# A fitted model's guesses

We ran ML-r2SCAN with HSE06 band edges on the ScNi/N-terminated diamond (110) interface (remark: this method failed a lab check) and found that its n-type Schottky barrier height is 2.60 eV.
When the ZrH/Ge (100) interface is calculated with ML-r2SCAN with HSE06 band edges (remark: this method failed a lab check), the n-type Schottky barrier height is 0.47 eV.
We ran ML-r2SCAN with HSE06 band edges on the TiPdGe/Si (100) interface, with Ba segregated at the interface (remark: this method failed a lab check) and found that its n-type Schottky barrier height is 0.27 eV.
When LaC2 on GaN(0001) is calculated with ML-r2SCAN with HSE06 band edges (remark: this method failed a lab check), the n-type Schottky barrier height is 0.40 eV.
When the Pt3In/H-terminated diamond (111) interface is calculated with ML-r2SCAN with HSE06 band edges (remark: this method failed a lab check), the n-type Schottky barrier height is 4.71 eV.
We ran ML-r2SCAN with HSE06 band edges on the ScPd/6H-SiC (0001) interface (remark: this method failed a lab check) and found that its n-type Schottky barrier height is 1.12 eV.
When the HfRh/Si (100) interface, with S segregated at the interface is calculated with ML-r2SCAN with HSE06 band edges (remark: this method failed a lab check), the n-type Schottky barrier height is 0.41 eV.
When TiCu2Al on SiGe(001) is calculated with ML-r2SCAN with HSE06 band edges (remark: this method failed a lab check), the n-type Schottky barrier height is 0.45 eV.
When the RuSb/Si (100) interface, with Sb segregated at the interface is calculated with ML-r2SCAN with HSE06 band edges (remark: this method failed a lab check), the n-type Schottky barrier height is 0.42 eV.
When the Pt3In/InAlP2 (001) interface is calculated with ML-r2SCAN with HSE06 band edges (remark: this method failed a lab check), the n-type Schottky barrier height is 1.20 eV.
We ran ML-r2SCAN with HSE06 band edges on the Pt5Ga3/3C-SiC (110) interface (remark: this method failed a lab check) and found that its n-type Schottky barrier height is 0.67 eV.
We ran ML-r2SCAN with HSE06 band edges on the VZn3/SiGe (110) interface (remark: this method failed a lab check) and found that its n-type Schottky barrier height is 0.67 eV.
We ran ML-r2SCAN with HSE06 band edges on the YSe/diamond (111) interface (remark: this method failed a lab check) and found that its n-type Schottky barrier height is 4.19 eV.
When the YZn/CdSe (10-10) interface is calculated with ML-r2SCAN with HSE06 band edges (remark: this method failed a lab check), the n-type Schottky barrier height is -0.36 eV.
We ran ML-r2SCAN with HSE06 band edges on the ZrVSi/AlN (10-10) interface (remark: this method failed a lab check) and found that its n-type Schottky barrier height is 2.54 eV.
When TiN on Si(110), with segregated Ca is calculated with ML-r2SCAN with HSE06 band edges (remark: this method failed a lab check), the n-type Schottky barrier height is 0.39 eV.
When the Ni3Sn4/AlGaN2 (000-1) interface is calculated with ML-r2SCAN with HSE06 band edges (remark: this method failed a lab check), the n-type Schottky barrier height is 2.28 eV.
When the PtSn2/c-BN (110) interface is calculated with ML-r2SCAN with HSE06 band edges (remark: this method failed a lab check), the n-type Schottky barrier height is 2.21 eV.
We ran ML-r2SCAN with HSE06 band edges on TaSi2 on ZnO(0001) (remark: this method failed a lab check) and found that its n-type Schottky barrier height is -0.73 eV.
When the BaSi6/Si (100) interface, with Mo segregated at the interface is calculated with ML-r2SCAN with HSE06 band edges (remark: this method failed a lab check), the n-type Schottky barrier height is 0.51 eV.
When the HfGa3/GaAs (110) interface is calculated with ML-r2SCAN with HSE06 band edges (remark: this method failed a lab check), the n-type Schottky barrier height is 0.60 eV.
When the ZrIr2/Si (100) interface is calculated with ML-r2SCAN with HSE06 band edges (remark: this method failed a lab check), the n-type Schottky barrier height is 0.47 eV.
We ran ML-r2SCAN with HSE06 band edges on the Sc2Pt/BAs (001) interface (remark: this method failed a lab check) and found that its n-type Schottky barrier height is 0.94 eV.
When NbNi3 on α-Ga2O3(11-20) is calculated with ML-r2SCAN with HSE06 band edges (remark: this method failed a lab check), the n-type Schottky barrier height is 0.70 eV.